| crystal | symmetry | functional | remark | result |
|---|---|---|---|---|
| Li2MgIn4Ge2Si6O24 | P-1 | ML-r2SCAN meta-GGA | - | predicted bandgap energy 3.87 eV |
| SiTeSrOx glass (Si:Te:Sr = 51:37:12) | - | ML-r2SCAN+rVV10 | a learned potential made the glass | material density 3.92 g/cc |